Neural-network predictions for materials that may not exist (not simulated directly):

When amorphous Co68Ni24B8 is calculated with ML-r2SCAN meta-GGA (remark: a learned potential made the glass; the modulus is about 15% above a fully relaxed glass's), the elastic modulus (E) is 148 GPa.
We ran ML-r2SCAN+rVV10 on monolayer WSSe (S side down) on TiS2 and found that its unrelaxed separation energy per unit area is 0.29 J/m^2.
When LuTa₃O₉ [Amm2, orthorhombic] is calculated with ML-HSE06, on the structure from r2SCAN, the ion-clamped dielectric constant from the HSE06 hybrid functional is 4.66.
When a dilute In solute in fcc Rh is calculated with ML-r2SCAN meta-GGA, the impurity solution energy relative to its pure element is -0.41 eV.